- Ga33Zn8.8O58.2 glass: ML-r²SCAN (remark: a learned potential made the glass) εs 11.5
- amorphous Nb59Mg41 oxynitride with 13% N: ML-r²SCAN (remark: a learned potential made the glass) εs 20.4
- Hf13.9Y10.8Si8.4Nb1.7O65.2 glass: ML-r²SCAN (remark: a learned potential made the glass) εs 15.0
- amorphous Si76Co24 oxynitride with 20% N: ML-r²SCAN (remark: a learned potential made the glass) εs 5.92
- Al30.3Si5.4Hf2.7O61.6 glass: ML-r²SCAN (remark: a learned potential made the glass) εs 8.5
- ITZO glass (In:Zn:Sn = 43:37:20): ML-r²SCAN (remark: a learned potential made the glass) εs 15.2
- Si23Al8.4Mg5.1O63.6 glass: ML-r²SCAN (remark: a learned potential made the glass) εs 5.34
- Bi13.4Si13.4P7.5O65.7 glass: ML-r²SCAN (remark: a learned potential made the glass) εs 11.1
- Si16.9Pb10.3Te9.6O63.2 glass: ML-r²SCAN (remark: a learned potential made the glass) εs 11.9
- amorphous Al44Si28B28 oxynitride with 12% N: ML-r²SCAN (remark: a learned potential made the glass) εs 5.91
- germanium-arsenic-tellurium glass (61 at.% Ge, 6 at.% As and 33 at.% Te): ML-r²SCAN (remark: a learned potential made the glass) εs 29.1
- amorphous Ga52Si43La5 oxide: ML-r²SCAN (remark: a learned potential made the glass) εs 8.0
- amorphous Au96Ta4 oxide: ML-r²SCAN (remark: a learned potential made the glass) εs 14.9
- Zr16.1Al11.5Hf10.7O43.2N18.5 glass: ML-r²SCAN (remark: a learned potential made the glass) εs 20.9
- amorphous Bi50Cu45Ta5 oxide: ML-r²SCAN (remark: a learned potential made the glass) εs 22.1
- B0.305C0.695:H glass (5 at.% H, 2.823 g/cc): ML-r²SCAN (remark: a learned potential made the glass) εs 14.6